Machine-learning estimates, not calculations

I4/mmm NbGa3(101) on Fm-3m ScSe(100) was studied in estimated r2SCAN+rVV10, where its work of separation equals 1.45 J/m².
Within estimated r2SCAN+rVV10, Fm-3m Ag(100) on I4/mmm NbPd3(001) is found to have a work of separation of 2.97 J/m².
Within estimated r2SCAN+rVV10, NiAl(110) deposited on SnO2(110) (remark: this method failed a lab check: a work of adhesion's change between two substrates) is found to have a work of separation of 1.76 J/m².
NbN(10-10) [P-6m2]/YSb(100) [Fm-3m] was studied in estimated r2SCAN+rVV10, where its work of separation equals 1.16 J/m².
Within estimated r2SCAN+rVV10, La2Sn2O7(100) [Fd-3m]/ZnS(100) [F-43m] is found to have a work of separation of 2.25 J/m².
Yb(110) [Fm-3m]/TaRu(110) [P4/mmm] was studied in estimated r2SCAN+rVV10, where its work of separation equals 2.46 J/m².
Within estimated r2SCAN+rVV10, LaMg(111) [Pm-3m]/MgPSe3(0001) [R-3] (remark: this method failed a lab check: work of separation) is found to have a work of separation of 2.26 J/m².
Within estimated r2SCAN+rVV10, CoSi(110) [P2_13]/Tm(0001) [P6_3/mmc] is found to have a work of separation of 3.85 J/m².
Within estimated r2SCAN+rVV10, P63/mcm Sc5Ge3(0001) on I4/mcm Ta2Ni(211) is found to have a work of separation of 3.54 J/m².
SrMnO3(110) [Pm-3m]/Cu3NbSe4(110) [P-43m] was studied in estimated r2SCAN+rVV10, where its work of separation equals 0.93 J/m².
Ni3S2(21-31) [R32]/V(100) [Im-3m] was studied in estimated r2SCAN+rVV10, where its work of separation equals 4.12 J/m².
P63/mmc Ru(10-10) on P63/mmc Co(10-11) was studied in estimated r2SCAN+rVV10, where its work of separation equals 4.76 J/m².
Within estimated r2SCAN+rVV10, AlF3(0001) [R-3c]/RbLuSe2(10-14) [R-3m] is found to have a work of separation of 0.49 J/m².
YGe3(010) [Cmcm]/K(110) [Im-3m] was studied in estimated r2SCAN+rVV10, where its work of separation equals 1.25 J/m².
Within estimated r2SCAN+rVV10, LaH2(110) [Fm-3m]/Mg3Sb2(0001) [P-3m1] (remark: this method failed a lab check: work of separation) is found to have a work of separation of 1.29 J/m².
Within estimated r2SCAN+rVV10, V(110) [Im-3m]/Pd7Se4(010) [P2_12_12] is found to have a work of separation of 3.94 J/m².
Within estimated r2SCAN+rVV10, Fd-3m ZrMo2(111) on R-3c InBO3(10-11) (remark: this method failed a lab check: work of separation) is found to have a work of separation of 2.7 J/m².
Within estimated r2SCAN+rVV10, Pd3S(001) [Cmcm]/Y2BiO2(101) [I4/mmm] is found to have a work of separation of 1.84 J/m².
Within estimated r2SCAN+rVV10, MoC(11-20) [P-6m2]/MnTe(10-12) [P6_3/mmc] (remark: this method failed a lab check: work of separation) is found to have a work of separation of 1.89 J/m².
Within estimated r2SCAN+rVV10, Sb2S3(101) [Pnma]/ZnS(110) [F-43m] is found to have a work of separation of 0.29 J/m².
Sc2O2S(0001) [P6_3/mmc]/ZnTe(100) [F-43m] was studied in estimated r2SCAN+rVV10, where its work of separation equals 0.43 J/m².
Within estimated r2SCAN+rVV10, Fddd TiGe2(111) on P63/mmc Hf(10-11) is found to have a work of separation of 3.5 J/m².
Within estimated r2SCAN+rVV10, Cu3Au(111) [Pm-3m]/Tb(0001) [P6_3/mmc] is found to have a work of separation of 2.98 J/m².
Within estimated r2SCAN+rVV10, BaO2(001) [I4/mmm]/La3TaO7(100) [Cmcm] is found to have a work of separation of 0.7 J/m².
ScSb(100) [Fm-3m]/MoP(10-11) [P-6m2] was studied in estimated r2SCAN+rVV10, where its work of separation equals 2.49 J/m².
CaAgP(0001) [P-62m]/Rb2PtCl6(111) [Fm-3m] was studied in estimated r2SCAN+rVV10, where its work of separation equals 0.94 J/m².
Within estimated r2SCAN+rVV10, YMg(100) [Pm-3m]/Ca3WO6(10-1) [P2_1/c] (remark: this method failed a lab check: work of separation) is found to have a work of separation of 1.94 J/m².
Within estimated r2SCAN+rVV10, C2/m Ni3Sn4(001) on R-3m PdCoO2(01-15) is found to have a work of separation of 2.42 J/m².
NiAl(111) [Pm-3m]/InS(101) [Pnnm] was studied in estimated r2SCAN+rVV10 (remark: this method failed a lab check: work of separation), where its work of separation equals 1.63 J/m².
ZrGe2(010) [Cmcm]/Co(100) [Fm-3m] was studied in estimated r2SCAN+rVV10, where its work of separation equals 3.67 J/m².
CaAg(010) [Cmcm]/YPO4(110) [I4_1/amd] was studied in estimated r2SCAN+rVV10 (remark: this method failed a lab check: work of separation), where its work of separation equals 0.92 J/m².
Im-3m Nb(111) on Fm-3m Th(111) was studied in estimated r2SCAN+rVV10, where its work of separation equals 3.07 J/m².